ML estimates for known or invented materials:

Formula; Space group; Case; Method; Ionization energy [eV]
Sc4Sb2S9(310); C2/m, No. 12; -; ML-r2SCAN+rVV10; 5.7
InBiCl6(010); Cm, No. 8; -; ML-r2SCAN+rVV10; 8.0
Sc4Ag2O7(20-23); P63/mmc, No. 194; -; ML-r2SCAN; 5.2
Ag3Bi3ZrSe8; R-3m; (01-18) surface; ML-r2SCAN+rVV10; 5.0
RuZnLa2O6(100); P21/c, No. 14; -; ML-r2SCAN; 4.1
Ag2GeSeS2(100); Cmc21, No. 36; -; ML-r2SCAN; 5.8
Be19GeO2N10(10-10); P63/mmc, No. 194; -; ML-r2SCAN; 4.1
ZnMgTe2(010); Pmn21, No. 31; -; ML-r2SCAN+rVV10; 5.8
C15H17NO2S(001); P-1, No. 2; -; ML-r2SCAN+rVV10; 5.1
Cs2Sb3As3Te(100); P21/c, No. 14; -; ML-r2SCAN+rVV10; 3.7
Ti2Pd3Mg2O12(101); P-1, No. 2; -; ML-r2SCAN+U+rVV10; 6.9
Cd3MoN4; P-1; (10-1) surface; ML-PBEsol; 4.7
HgBaTe2(100); P21/c, No. 14; -; ML-r2SCAN+rVV10; 5.3
Ti2Ba3O7(100); Cmc21, No. 36; -; ML-r2SCAN; 3.4
V4LaNa2O12I(0001); R-3, No. 148; -; ML-r2SCAN+rVV10; 6.7
Zn2SrTe2(001); I41/amd, No. 141; -; ML-r2SCAN; 4.6
Cu3Hf2La4NaS12(001); P-1, No. 2; -; ML-r2SCAN+rVV10; 5.0
MgNa2Te2(100); Ibam, No. 72; -; ML-r2SCAN+rVV10; 4.8
GaCdAsS(010); Pmn21, No. 31; -; ML-r2SCAN; 5.1
FrBiO(SO4); P-1; (11-2) surface; ML-r2SCAN; 6.3
Nb2SnO7(010); Cm, No. 8; -; ML-r2SCAN+rVV10; 7.1
MnCd4Se5(210); I-4, No. 82; -; ML-r2SCAN+rVV10; 5.8
scandium oxysulfide (Sc2O2S); I4/mmm, No. 139; (103) facet; ML-r2SCAN+rVV10; 5.0
WSc3O6(21-31); R-3, No. 148; -; ML-r2SCAN; 3.8
Mn3Sr4O10(010); Cmce, No. 64; -; ML-r2SCAN; 4.1
Fe2SeF2(103); I4/mmm, No. 139; -; ML-r2SCAN+rVV10; 4.3
PbAl5Gd3O13(141); Pca21, No. 29; -; ML-r2SCAN; 5.8
Ag3HS2(10-11); R-3m, No. 166; -; ML-r2SCAN; 5.7
AlHgSe2(001); C2/c, No. 15; -; ML-r2SCAN+rVV10; 6.0
CaSr2Li4Si2N6(100); Cm, No. 8; -; ML-r2SCAN; 2.3
Zn2CO4(110); P4122, No. 91; -; ML-r2SCAN; 6.4
copper gallium oxide (CuGaO2); R-3m, No. 166; (01-12) facet; ML-r2SCAN; 5.0